# Values estimated by a neural network for known or invented materials (not calculations)

formula  symmetry  theory  surface energy [J/m²]
(010) Hf1 La1 O6 Sb1 surface  P1̄, No. 2  ML-r2SCAN+rVV10  1.27
(112̄3) As1 Cu11 surface  P3̄m1, No. 164  ML-r²SCAN  1.32